Machine-learning estimates, not calculations

Within surrogate HSE06, the B_In-Ge_In pair in CuAu-I ordered InGaAs2 (an ordered alloy) is found to have a Fermi-level-dependent binding energy at the conduction band's bottom of -0.12 eV. Within ML-HSE06, the As-on-Ge substitution with the Zn-on-Ge substitution as its nearest neighbour in germanium is found to have a binding energy (positive if they attract) (Fermi level at mid-gap) of 0.87 eV. The Fe_i-Li_i pair in diamond cubic Si (Fd-3m) was studied in surrogate HSE06, where its binding energy of the +2 complex equals -0.25 eV. Within ML-estimated HSE06, Ni on Ca's site next to interstitial Ni in fluorite CaF2 is found to have a pair binding energy at total charge +2 of 0.78 eV.